Estimates for ideal, clean interfaces

film of copper (110) on holmium nitride (100); ML-predicted r2SCAN+rVV10 (remark: this method failed a lab check: work of separation); work of separation: 1.77 J/m²